Machine-learning estimates, not calculations

- Sr$_{3}$P$_{4}$(010) [Fdd2] with a TiRe(110) [Pm$\bar{3}$m] overlayer: estimated r2SCAN+rVV10 (remark: this method failed a lab check: work of separation) work of separation W$_{sep}$ 2.47 J/m²
- Be(0001) [P6$_{3}$/mmc] with a HfB$_{12}$(111) [Fm$\bar{3}$m] overlayer: estimated r2SCAN+rVV10 work of separation W$_{sep}$ 4.2 J/m²
- YF$_{3}$(010) [Pnma] with an Ag(111) [Fm$\bar{3}$m] overlayer: estimated r2SCAN+rVV10 (remark: this method failed a lab check: work of separation) work of separation W$_{sep}$ 0.38 J/m²
- Cmcm YGe(001) on P63/mmc PtSn(10-10): estimated r2SCAN+rVV10 work of separation W$_{sep}$ 1.97 J/m²
- BaBr$_{2}$(100) [Pnma] with a NbTe$_{2}$(20$\bar{1}$) [C2/m] overlayer: estimated r2SCAN+rVV10 (remark: this method failed a lab check: work of separation) work of separation W$_{sep}$ 0.25 J/m²
- Pnma LaYO3(001) on R-3m B6As(10-11): estimated r2SCAN+rVV10 work of separation W$_{sep}$ 1.96 J/m²
- V$_{2}$O$_{5}$(001) [P2$_{1}$/m] with a MoSi$_{2}$(001) [I4/mmm] overlayer: estimated r2SCAN+rVV10 (remark: this method failed a lab check: work of separation) work of separation W$_{sep}$ 1.89 J/m²
- Fm-3m YSb(100) on Fm-3m HfN(100): estimated r2SCAN+rVV10 work of separation W$_{sep}$ 1.32 J/m²
- CdP$_{2}$(100) [Pna2$_{1}$] with a CdO(100) [Fm$\bar{3}$m] overlayer: estimated r2SCAN+rVV10 work of separation W$_{sep}$ 0.78 J/m²
- TiAl(101)/WO$_{2}$(111): estimated r2SCAN+rVV10 (remark: this method has passed no lab check, and failed one on pairs that react) work of separation W$_{sep}$ 3 J/m²
- VP(10$\bar{1}$0) [P6$_{3}$/mmc] with a TiAl(101) [P4/mmm] overlayer: estimated r2SCAN+rVV10 work of separation W$_{sep}$ 3.26 J/m²
- MgAg(100) [Pm$\bar{3}$m] with a Nb$_{4}$N$_{5}$(100) [I4/m] overlayer: estimated r2SCAN+rVV10 work of separation W$_{sep}$ 2.19 J/m²
- ErAuSn(110) [F$\bar{4}$3m] with a Ru$_{7}$B$_{3}$(11$\bar{2}$0) [P6$_{3}$mc] overlayer: estimated r2SCAN+rVV10 (remark: this method failed a lab check: work of separation) work of separation W$_{sep}$ 3.46 J/m²
- NdRhO$_{3}$(100) [Pnma] with a Zr(0001) [P6$_{3}$/mmc] overlayer: estimated r2SCAN+rVV10 (remark: this method failed a lab check: work of separation) work of separation W$_{sep}$ 5.8 J/m²
- ZrO$_{2}$(101) [P4$_{2}$/nmc] with a TiTc(111) [Pm$\bar{3}$m] overlayer: estimated r2SCAN+rVV10 (remark: this method failed a lab check: work of separation) work of separation W$_{sep}$ 2.13 J/m²